Estimated by a model fitted to DFT

According to ML-predicted r²SCAN+rVV10, Pm-3m MgPd(100) on P-3m1 Ta2C(01-11) has a W_sep of 3.4 J m-2.
According to ML-predicted r²SCAN+rVV10, 6H SiC (0001)B on R-3m NiCl₂ (0001) has a W_sep of 0.5 J m-2.
According to ML-predicted r²SCAN+rVV10, I-4 Cu2ZnSnS4(100) on P42/nmc ZrO2(100) has a W_sep of 0.5 J m-2.
At the ML-predicted r²SCAN+rVV10 level, Fm-3m Pd (100) on Fm-3m Rh (100) shows a W_sep of 5.1 J m-2.
According to ML-predicted r²SCAN+rVV10, Cu (001)/tungsten carbide-structured MoC (10−10) (remark: this method has passed no lab check, and failed one on pairs that react) has a W_sep of 3.8 J m-2.
At the ML-predicted r²SCAN+rVV10 level, I41md TaAs(103) on I4/mcm AgAuF4(112) (remark: this method failed a lab check: work of separation) shows a W_sep of 2 J m-2.
At the ML-predicted r²SCAN+rVV10 level, Ccce AuSn₄ (010) on Cmcm YGe (010) shows a W_sep of 1.7 J m-2.
At the ML-predicted r²SCAN+rVV10 level, P63/mmc NiSb(10-11) on C2/m BiS2(10-1) (remark: this method failed a lab check: work of separation) shows a W_sep of 1.6 J m-2.
At the ML-predicted r²SCAN+rVV10 level, P-62m Pt2Ge(11-21) on P63/mmc Pt2B(0001) shows a W_sep of 3.3 J m-2.
At the ML-predicted r²SCAN+rVV10 level, Pm-3m Ni₃Ge (100) on P4₂/mnm SnO₂ (100) (remark: this method failed a lab check: work of separation) shows a W_sep of 2.2 J m-2.
At the ML-predicted r²SCAN+rVV10 level, C2/c Cu6Sn5(001) on Fm-3m Pt(111) shows a W_sep of 3.2 J m-2.
According to ML-predicted r²SCAN+rVV10, C2/m TiO (201) on I4/mmm WSi₂ (101) has a W_sep of 2.8 J m-2.
According to ML-predicted r²SCAN+rVV10, P6/mmm HfB₂ (10-11) on Pm-3m TmAu (111) has a W_sep of 2.8 J m-2.
At the ML-predicted r²SCAN+rVV10 level, I4/m Nb₅Te₄ (100) on Pm-3m LaZn (110) shows a W_sep of 1 J m-2.
According to ML-predicted r²SCAN+rVV10, Fm-3m KCl (110) on Fd-3m La₂Zr₂O₇ (110) has a W_sep of 0.4 J m-2.
At the ML-predicted r²SCAN+rVV10 level, Fm-3m TiC(100) on P3121 IrGe4(10-11) shows a W_sep of 2.2 J m-2.